Crystal	Symmetry	Functional	Estimated band-gap energy [eV]
MgV2HgGe2I4Cl4	R-3m	ML-r2SCAN+rVV10	1.16
hexagonal Zn4PtTi	P6/mmm, No. 191	ML-r2SCAN meta-GGA	0.00
orthorhombic AlGaCuO4	Fdd2, No. 43	ML-DFT (PBEsol)	0.44
monoclinic NaSbBr4	C2/c, No. 15	ML-r2SCAN+rVV10	2.87